Estimates, from a fitted model

Columns: ML-estimated bandgap [electronvolts]; ML-estimated volume per atom [Å³ per atom]; ML-estimated enthalpy of formation from the elements [eV/at.]; ML-estimated linear thermal expansion coefficient [10⁻⁶/K]; ML-estimated Debye temperature θ_D [K]
SrCaSiTe4: 1.54 33.2 -1.13 17.2 175
SmZnLu5O10: 5.08 13.73 -3.61 8.1 381
Ca6ZrRu2O12: 1.25 12.65 -2.81 11.0 448
Ba3Si2TeS6: 2.94 27.7 -1.70 14.9 220
Hg3Se2F2: 2.37 20.7 -0.89 27.4 141
Tb4MnSe6O: 1.78 22.3 -2.15 12.0 230
K4Hg2Bi2Se7: 1.56 29.7 -0.75 25.3 153
LiBiSeO (space group P4/nmm, No. 129): 1.04 18.04 -1.19 20.1 235
RbBa2Nb3O10: 3.26 15.05 -3.05 11.9 383
Ba5Pd2O9: 1.55 16.76 -2.19 12.6 301
S1.87RuO0.05: 1.38 14.60 -0.70 7.2 539
CdFeAsS: 0.69 20.7 -0.40 10.7 237
AgSbZrS4: 1.52 22.6 -0.88 12.3 215
Cs4HgSe3.99Mn0.01HO0.5: 1.65 35.3 -0.97 28.5 111
NaMn0.94Zn0.06O4 (space group Cmcm): 1.85 14.25 -1.37 31.7 295
Ba3Ru2O7: 0.23 14.72 -2.26 12.6 349
In0.19Se3Ga1.81 (space group P6_1, No. 169): 2.36 25.1 -0.80 10.1 232
AgAu3Se2: 1.21 21.8 -0.05 14.0 109
MnHg(GeN2)2: 1.73 12.79 -0.13 4.6 401
Tl6Si4Ag2SeS11: 2.14 24.9 -0.58 18.3 163
Al0.75In0.25As: 2.10 23.8 -0.51 5.0 341
Cs0.9Rb0.1YZnSe3: 2.50 29.8 -1.63 20.6 186
RbNi2BBr2O3: 3.47 19.88 -1.66 18.0 225
P1.9V0.1O3 (space group P2_1/c, No. 14): 2.90 15.06 -1.92 20.4 326
Na2SrZnSb2: 0.72 28.0 -0.67 22.6 225
Cs2PdF4I2: 1.61 26.9 -1.86 36.7 134
Pr2SmEu2ClO6: 1.77 17.55 -3.48 11.6 321
SrY6Ti2Ga10O29: 3.95 11.86 -2.96 8.0 496
Tb(YbS2)3: 1.75 22.3 -2.23 12.0 269
ordered Sr0.25Ba0.75Te: 3.16 40.8 -2.00 15.0 175
BaGeH2S4: 3.64 21.4 -0.97 15.0 249
Rb2BaGeS4: 3.70 29.4 -1.49 23.7 194